Every entry in this file is a machine-learned estimate of what the listed functional would return, not a calculated or measured result. Some random noise has been added.

For the Cr_i defect placed at the LaPd3-on-Si(001) interface (remark: an idealized interface), the ML-estimated r²SCAN interfacial dopant segregation energy is about -1.6 eV.
The entry for the interface between Mo(110) and PtSi(111) containing 6.8 chlorine atoms per square nanometre (remark: this method has passed no lab check, and failed one on pairs that react) records the ML-estimated r²SCAN+rVV10 impurity-modified work of separation as 0.42 J m⁻².
Applied to the interface between Cr(110) and Ta2O5(111) containing 5.0 fluorine atoms per square nanometre (remark: not checked against measurements), ML-estimated r²SCAN gives the interfacial work of separation as 0.7 J m⁻².
The short answer is that the ML-estimated r²SCAN energy of segregation (dopant at the optimal interface site minus dopant in the semiconductor) for the Hf5Si3 (Mn5Si3 type)/Ge(111) heterointerface hosting a substitutional arsenic atom (remark: an idealized interface) is -1.3 eV.
